Estimates for ideal, clean interfaces

a NbTe<sub>4</sub> (100)/MoP (0001) junction was studied in ML-estimated r2SCAN+rVV10, where its interface separation energy equals 2.5 J m⁻². a Sr<sub>2</sub>SnS<sub>4</sub> (100)/LaSeF (0001) junction was studied in ML-estimated r2SCAN+rVV10, where its interface separation energy equals 1 J m⁻². Within ML-estimated r2SCAN+rVV10, a Ge (110)/AgGaS<sub>2</sub> (103) junction is found to have an interface separation energy of 1.4 J m⁻². Within ML-estimated r2SCAN+rVV10, a PdHg (111)/Th (100) junction is found to have an interface separation energy of 3.2 J m⁻². a V<sub>3</sub>Sb (110)/RbHoO<sub>2</sub> (10-14) junction was studied in ML-estimated r2SCAN+rVV10 (remark: this method failed a lab check: work of separation), where its interface separation energy equals 2 J m⁻². Y(0001) on PtSi(111) (MnP structure) was studied in ML-estimated r2SCAN+rVV10 (remark: this method has passed no lab check, and failed one on pairs that react), where its work of interfacial separation per unit area equals 3.7 J m⁻². Within ML-estimated r2SCAN+rVV10, a Zr<sub>3</sub>Al<sub>3</sub>C<sub>5</sub> (0001)/RbHoS<sub>2</sub> (0001) junction (remark: this method failed a lab check: work of separation) is found to have an interface separation energy of 0.3 J m⁻². Within ML-estimated r2SCAN+rVV10, a Fe<sub>4</sub>N (111)/Ru (0001) junction is found to have an interface separation energy of 5.5 J m⁻². Within ML-estimated r2SCAN+rVV10, a ScSi (001)/Pt<sub>2</sub>Ge (11-21) junction is found to have an interface separation energy of 3.4 J m⁻². a Ti<sub>2</sub>InN (0001)/Ag<sub>2</sub>ZnSnS<sub>4</sub> (103) junction was studied in ML-estimated r2SCAN+rVV10 (remark: this method failed a lab check: work of separation), where its interface separation energy equals 3.9 J m⁻². Within ML-estimated r2SCAN+rVV10, a Cu<sub>3</sub>Sn (100)/PbTe (111) junction (remark: this method failed a lab check: work of separation) is found to have an interface separation energy of 0.6 J m⁻². a Pt<sub>3</sub>Ge<sub>2</sub> (001)/NbGa<sub>3</sub> (101) junction was studied in ML-estimated r2SCAN+rVV10, where its interface separation energy equals 2.4 J m⁻². Pm-3m ScPt3(100) on F-43m ZnS(110) was studied in ML-estimated r2SCAN+rVV10 (remark: this method failed a lab check: work of separation), where its interface separation energy equals 1.7 J m⁻². I-43d Y2C3(100) on I4/mmm Pt2Si(112) was studied in ML-estimated r2SCAN+rVV10, where its interface separation energy equals 2.6 J m⁻². a TiRu (100)/Ca<sub>3</sub>PN (100) junction was studied in ML-estimated r2SCAN+rVV10 (remark: this method failed a lab check: work of separation), where its interface separation energy equals 2.2 J m⁻². Within ML-estimated r2SCAN+rVV10, a CdCN<sub>2</sub> (01-12)/Ta<sub>3</sub>N<sub>5</sub> (110) junction is found to have an interface separation energy of 1.3 J m⁻².